Surrogate-model predictions

Calculations on Fe diffusing interstitially in bulk 2H-tungsten diselenide (charge state 0) with ML-predicted HSE06 yield a migration barrier of 0.82 eV.

With ML-estimated HSE06, we obtain for C on N's site next to interstitial Cl in wurtzite GaN in P63mc (remark: shallow levels aren't counted) an E(+2/+1) - E_VBM of 0.1 eV.

Calculations on the Na–Na complex (Na_{Al}–Naᵢ) in theta-alumina with ML-estimated HSE06 (remark: shallow levels aren't counted) yield an E(0/-1) - E_VBM of 1.07 eV.

Calculations on the Ga–Re complex (Ga_{In}–Re_{In}) in bixbyite indium oxide with ML-estimated HSE06 yield a binding energy (Ga_{In}× + Re_{In}•• -> (Ga_{In}-Re_{In})••, positive means attraction) of 0.13 eV.

Calculations on the vacancy–Cu complex (V_{Hf}–Cuᵢ) in monoclinic hafnium oxide in P2₁/c with estimated HSE06 yield a binding energy (V_{Hf}′′′′ + Cuᵢ•• -> (V_{Hf}-Cuᵢ)′′, positive means attraction) of 4.4 eV.

Calculations on C-site B next to vanadium at an interstitial site in 4H-silicon carbide in P6₃mc with ML-estimated HSE06 yield a binding energy (B_{C}′ + vanadiumᵢ× -> (B_{C}-vanadiumᵢ)′, positive means attraction) of 0.38 eV.

Calculations on B on Zn's site next to Te on O's site in wurtzite ZnO in P63mc with ML-estimated HSE06 yield a binding energy (p-type limit, EF = Ev, positive means attraction) of 0.34 eV.

Calculations on the Al–Te complex (Al_{C}–Te_{C}) in cubic diamond (carbon) with estimated HSE06 yield a binding energy (Al_{C}′ + Te_{C}• -> (Al_{C}-Te_{C})×, positive means attraction) of 1.16 eV.

Calculations on the La–Na complex (La_{Zn}–Na_{Zn}) in zinc-blende ZnS with ML-HSE06 yield a binding energy (La_{Zn}• + Na_{Zn}′ -> (La_{Zn}-Na_{Zn})×, positive means attraction) of 0.39 eV.

With estimated HSE06, we obtain for the Sn–Fe complex (Sn_{Al}–Feᵢ) in 2H-aluminum nitride (remark: shallow levels aren't counted) an E(+3/+2) - E_VBM of 0.52 eV.

With ML-HSE06, we obtain for the La–O complex (La_{Si}–Oᵢ) in disilicon dinitride oxide in Cmc2₁ a binding energy (La_{Si}′ + Oᵢ× -> (La_{Si}-Oᵢ)′, positive means attraction) of 0.92 eV.

Calculations on diffusion of the Mo_{Zn}-V_{Zn} complex in zinc-blende ZnSe (charge state -2) with surrogate r²SCAN yield a migration barrier of 1.53 eV.

With ML-HSE06, we obtain for Cu diffusing interstitially in ordered ferroelectric Hf₀.₅Zr₀.₅O₂ (charge state 0) a migration barrier of 1.22 eV.

Calculations on In on La's site next to Mn on La's site in hexagonal La2O3 in P-3m1 with ML-predicted HSE06 yield a binding energy (In_{La}× + Mn_{La}× -> (In_{La}-Mn_{La})×, positive means attraction) of 0.22 eV.

Calculations on the Be–K complex (Be_{Al}–K_{Al}) in B3 aluminum arsenide with estimated HSE06 (remark: shallow levels aren't counted) yield an E(+1/-1) - E_VBM of 0.44 eV.

Calculations on Sb diffusing interstitially in wurtzite beryllium oxide (charge state 0) with ML-predicted r²SCAN yield a migration barrier of 1.06 eV.

Calculations on the P–N complex (P_{Si}–Nᵢ) in zinc-blende Si₀.₅Ge₀.₅ (alloy with ordered site occupancy) with ML-predicted HSE06 yield a binding energy (P_{Si}• + Nᵢ× -> (P_{Si}-Nᵢ)•, positive means attraction) of 0.26 eV.

With estimated HSE06, we obtain for the Hf–Sc complex (Hf_{Ge}–Sc_{Ge}) in alpha-quartz germanium dioxide in P3₁21 a binding energy (Hf_{Ge}× + Sc_{Ge}• -> (Hf_{Ge}-Sc_{Ge})•, positive means attraction) of 0.66 eV.

Calculations on diffusion of the F_{Ge}-V_{Ge} complex in diamond-cubic germanium (charge state -2) with estimated HSE06 yield a migration barrier of 1.39 eV.

With surrogate HSE06, we obtain for the N–F complex (N_{As}–Fᵢ) in zinc-blende gallium arsenide (remark: shallow levels aren't counted) an E_CBM - E(+1/-1) of 1.03 eV.

With surrogate r²SCAN, we obtain for In diffusing interstitially in zinc-blende ZnTe (charge state +3) a migration barrier of 1.08 eV.

Calculations on O on F's site next to Zn on Ca's site in CaF2 in Fm-3m with ML-predicted HSE06 yield a binding energy (neutral defects, positive means attraction) of 0.64 eV.

Calculations on Te migration by the vacancy mechanism in SiO2 in P3221 (α-quartz, on O's site, paired with a vacancy of O, charge +1) with estimated r²SCAN yield a migration barrier of 4.44 eV.

With surrogate HSE06, we obtain for the Be–Li complex (Be_{Zn}–Li_{In}) in IGZO in P2/m (alloy with ordered site occupancy) (remark: shallow levels aren't counted) an E(-1/-2) - E_VBM of 1.23 eV.

Calculations on Pd diffusing interstitially in zinc-blende cadmium telluride (charge state +1) with ML-r²SCAN yield a migration barrier of 0.28 eV.

With ML-predicted r²SCAN, we obtain for diffusion of the S_{Nb}-V_{Nb} complex in bcc niobium a migration barrier of 1.06 eV.

With surrogate HSE06, we obtain for the Mg–Y complex (Mg_{B}–Y_{B}) in hexagonal boron nitride a binding energy (Mg_{B}• + Y_{B}× -> (Mg_{B}-Y_{B})•, positive means attraction) of 1.84 eV.

With ML-HSE06, we obtain for the Lu–Ti complex (Lu_{Zr}–Ti_{Zr}) in m-zirconia a binding energy (neutral defects, positive means attraction) of 0.27 eV.

With ML-r²SCAN, we obtain for C migration by the interstitial mechanism in HfSiO4 in I41/amd (zircon-type, charge +2) a migration barrier of 1.67 eV.

With ML-HSE06, we obtain for the Cl–Y complex (Cl_{S}–Y_{Mo}) in molybdenite (molybdenum disulfide) in P6₃/mmc a binding energy (Cl_{S}• + Y_{Mo}′′ -> (Cl_{S}-Y_{Mo})′, positive means attraction) of 1.42 eV.

With ML-predicted HSE06, we obtain for the Mn–Ni complex (Mnᵢ–Niᵢ) in rutile tin dioxide in P4₂/mnm (remark: shallow levels aren't counted) an E(+2/+1) - E_VBM of 2.11 eV.

With surrogate HSE06, we obtain for Lu diffusing interstitially in β-gallium oxide (charge state +3) a migration barrier of 1.35 eV.